KPdSn<sub>2</sub> (Cmcm) was studied in ML-r2SCAN meta-GGA, where its elastic shear modulus equals 15.8 GPa.